Q: What does ML-DFT (r2SCAN) give for platinum gallium antimonide (PtGaSb) [F-43m, #216]?
A: The CIELAB lightness L* is 77.0.

Task: estimate the ML-DFT (r2SCAN) result for B6 Fe10 Mn1 W1 [P2/m, #10].
Answer: CIELAB lightness L* 78.3

Task: estimate the ML-DFT (r2SCAN) result for the Ba-Sr-Ca-Al compound Ba3SrCa8Al24 [P6/mmm, #191].
Answer: CIELAB lightness L* 80.0

Q: What does ML-DFT (r2SCAN) give for the Ti-Ga-Sn-Au compound Ti4Ga3Sn5Au12 [P4/m, #83]?
A: The CIELAB lightness L* is 82.4.

Q: What does ML-r2SCAN+rVV10 give for As2 Ga6 P3 S1 [C2/m, #12]?
A: The CIELAB lightness L* is 63.0.

Task: estimate the ML-DFT (r2SCAN) result for neodymium zinc silicide (Nd2ZnSi3) [Imm2, #44].
Answer: CIELAB lightness L* 76.0

Q: What does ML-DFT (r2SCAN) give for the Sc-Cu-Al compound ScCuAl11 [P6/mmm, #191]?
A: The CIELAB lightness L* is 91.4.

Q: What does ML-DFT (r2SCAN) give for the Ba-Mg-In compound Ba6Mg20In3 [R-3m, #166]?
A: The CIELAB lightness L* is 86.2.